Machine-learning estimates, not calculations

* gallium monoarsenide, Li_i–F_As complex: ML-estimated HSE06 hybrid DFT binding energy (Fermi energy at the valence band edge, positive if bound) -0.39 eV
* monoclinic zirconium(IV) oxide in P21/c, No. 14, Lu_Zr–La_Zr complex: ML-HSE06 hybrid DFT (remark: shallow levels aren't counted) transition level ε(+2/+1) measured from the VBM 0.27 eV
* diamond cubic Si in Fd-3m, Bi on Si's site next to interstitial Mn: ML-predicted HSE06 hybrid DFT binding energy (neutral pair from neutral constituents, positive if bound) 0.44 eV
* aluminium nitride, Cl_N–B_Al complex: ML-predicted HSE06 hybrid DFT (remark: shallow levels aren't counted) transition level ε(+1/0) measured from the VBM 4.64 eV
* 4H-carborundum in P63mc, No. 186, Be_i–B_C complex: ML-HSE06 hybrid DFT binding energy (Fermi energy at the valence band edge, positive if bound) 1.36 eV
* alpha-Al2O3 in R-3c, In on Al's site next to Li on Al's site: ML-estimated HSE06 hybrid DFT binding energy (Fermi energy at mid-gap, positive if bound) 0.13 eV
* Y3Al5O12 in Ia-3d, Sb migration by the interstitial mechanism, garnet, charge +3: ML-estimated r2SCAN meta-GGA migration barrier 1.37 eV
* α-quartz SiO2 in P3221, Y on Si's site next to interstitial Si: ML-predicted HSE06 hybrid DFT binding energy (Y_Si^{-1} + Si_i^{0} → (Y_Si–Si_i)^{-1}, positive if bound) 1.15 eV
* gallium mononitride, W_Ga–Si_Ga complex: ML-HSE06 hybrid DFT binding energy (Fermi energy at the conduction band edge, positive if bound) 0.13 eV
* cubic diamond (carbon), P_C–Ag_C complex: ML-HSE06 hybrid DFT binding energy (Ag_C^{0} + P_C^{+1} → (Ag_C–P_C)^{+1}, positive if bound) 0.71 eV
* zinc-blende SiGe in F-43m, Pt on Si's site next to interstitial H, an ordered alloy: surrogate HSE06 hybrid DFT (remark: shallow levels aren't counted) transition level ε(0/-1) measured from the VBM 0.58 eV
* zincite (ZnO), B on Zn's site next to Y on Zn's site: ML-estimated HSE06 hybrid DFT binding energy (B_Zn^{+1} + Y_Zn^{+1} → (B_Zn–Y_Zn)^{+2}, positive if bound) -0.21 eV
* magnesium monoxide, Zr_Mg–Y_Mg complex: ML-HSE06 hybrid DFT binding energy (Fermi energy at the conduction band edge, positive if bound) 0.95 eV
* indium monophosphide, Vac_P–Ti_In complex: ML-HSE06 hybrid DFT (remark: shallow levels aren't counted) transition level ε(+2/+1) measured from the VBM 0.49 eV
* beta-Si3N4 in P63/m, C on N's site next to Re on Si's site: ML-estimated HSE06 hybrid DFT binding energy (C_N^{0} + Re_Si^{+1} → (C_N–Re_Si)^{+1}, positive if bound) 1.25 eV
* zircon-type ZrSiO4, Vac_Si–In_Zr complex: estimated HSE06 hybrid DFT binding energy (In_Zr^{+1} + Vac_Si^{0} → (In_Zr–Vac_Si)^{+1}, positive if bound) 1.15 eV